Predictions of a model fitted to DFT for materials that may not exist (not first-principles results).

Zn2Sr3O4Cl2 (P-1) | ML-r2SCAN+U | mean electron mass: 0.42 m_e